# Estimates from a network trained on simulations for real and hypothetical materials (not simulated directly)

| formula | space group | system | method | remark | result |
|---|---|---|---|---|---|
| rhombohedral GeSi2N4 (10-11) surface | No. 148 | - | ML-DFT-r2SCAN | - | surface energy 2.46 J/m2 |
| tetragonal Na2Al9Si4Ag3As12S6 | No. 115 | - | ML-r²SCAN+rVV10 | without LO-TO splitting | highest zone-center phonon 494 cm-1 |
| monoclinic SrPdAl11 | No. 12 | - | ML-DFT-r2SCAN | - | estimated band gap 0.00 eV |
| orthorhombic germanium selenide (001)/monoclinic arsenic triselenide (010) heterojunction | - | - | ML-r²SCAN+rVV10 with HSE06 band edges | - | valence offset (film less substrate) 0.81 eV |
| rhombohedral K15Li3Ag2Pb15O40 | No. 166 | - | ML-DFT-r2SCAN | - | bulk modulus 79 GPa |
| NaScTe2 | P63/mmc | - | ML-r²SCAN+rVV10 | without LO-TO splitting | highest zone-center phonon 254 cm-1 |
| monoclinic Sm3GaO6 (11-2) surface | No. 14 | - | ML-DFT-r2SCAN | - | surface energy 1.21 J/m2 |
| orthorhombic Cs2GaBi2 (010) surface | No. 63 | from the bulk band edges | ML-r²SCAN+rVV10 | - | ionization potential 2.40 eV |
| monoclinic C16H11N3 | No. 3 | - | ML-r²SCAN+rVV10, quasi-harmonic to first order | - | mean linear thermal expansion at 300 K by r2SCAN 20.7 10⁻⁶/K |
| monoclinic Fe7As17 (24-1) surface | No. 12 | - | ML-DFT-r2SCAN | - | surface energy 0.95 J/m2 |
| tetragonal Na2GaAlS4 (114) surface | No. 82 | from the bulk band edges | ML-DFT-r2SCAN | - | ionization potential 6.52 eV |
| monoclinic rubidium indium diphosphate (RbInP2O7) | No. 14 | - | ML-r²SCAN and HSE06 | - | electronic permittivity 2.51 |
| orthorhombic Li7Tl2Br10Cl | No. 38 | - | ML-DFT-HSE06 | - | estimated band gap 1.66 eV |
| BaO | P63/mmc | (11-24) surface | ML-DFT-r2SCAN | - | ionization potential 2.99 eV |
| Al–Y–Si–O–N glass (15.4 at.% Al, 13 at.% Y, 12.2 at.% Si, 43.9 at.% O and 15.4 at.% N) | - | - | ML-DFT-r2SCAN | a learned potential made the glass | static dielectric constant 11.6 |
| trigonal Cs3Rb9O16 | No. 162 | - | ML-DFT-r2SCAN | - | shear modulus 10.9 GPa |